ML estimates for known or invented materials (not simulated directly)

ML-hybrid DFT (HSE06) run on DyBiO3 (space group R-3) (remark: 4f levels left out) finished: estimated energy band gap = 4.0 eV
ML-hybrid DFT (HSE06) run on SrI4 (space group P-1) finished: estimated energy band gap = 2.4 eV